These calculated values have been blurred a little, so none is exact.

Next is the Al_Si–La_Hf pair in zircon-type HfSiO4 (remark: Al_Si–La_Hf can rearrange into a lower defect), where approximate PBE0 puts the (+/0) charge transition level above the VBM at 0.63 eV.
Our approximate HSE06 estimate of the metastable (-/2-) charge transition level above the VBM for the V_S–V_Zn pair in cubic ZnS is about 1.76 eV.
Here the impurity energy at the interface relative to the Si interior for C substituting for Ge or Si at the Si/Si0.75Ge0.25(001) interface (2D concentration of 1.66×10¹⁴ atoms per cm²) (remark: the alloy is an ordered stand-in) is given by approximate HSE06 as about -0.10 eV.
The approximate HSE06 prediction for the binding energy for neutral defects (positive if bound) of the P_Si–Ti_Si pair in beta-Si3N4 is 1.62 eV.
Method: approximate HSE06; property: acceptor ionization energy (0/-); structure: the Cl_O–Zn_Cu pair in Cu2 O1 (Pn-3m, cubic) (remark: the host may rearrange around Cl_O–Zn_Cu(-1)); value: about 1.32 eV.
Evaluating the Ev(Zn0.25Cd0.5Mg0.25Se) - Ev(MgS0.375Se0.625) for Zn0.25Cd0.5Mg0.25Se/MgS0.375Se0.625 on InP(001) with approximate HSE06 + SOC gives 0.69 eV.
For the Ev(BiTeBr) - Ev(BiBrTe) of a BiBrTe/BiTeBr heterobilayer (remark: this method failed a lab check: barrier for holes), approximate r2SCAN+rVV10 with HSE06 band edges yields -1.45 eV.
With the approximate PBE0 functional, the binding energy for C_B′ + Si_B• -> (C_B-Si_B)× (positive if bound) for the C_B–Si_B pair in zinc blende BN works out to 1.8 eV.
The approximate r²SCAN number for the impurity-vacancy binding energy (positive for attraction) of the Ni–vacancy pair moving on the Ti sublattice in hcp Ti is about 0.1 eV.
According to approximate r²SCAN, the E(d = 4.07 Å) − E(nearest pair) for q = -4 (lowest found) for C on O's site next to Sr on Hf's site in HfO2 (Pca21) equals -1.43 eV.
For reference, the approximate r2SCAN+rVV10 interface separation energy for P-4m2 AlInAs2(001) [zincblende (100)] on C2/c Li3TaO4(001) is about 1.1 J/m².
With exchange and correlation described by approximate r²SCAN, the (-/2-) charge transition level above the VBM for Zn_Sn in rutile SnO2 (P4_2/mnm, tetragonal) is 0.51 eV.
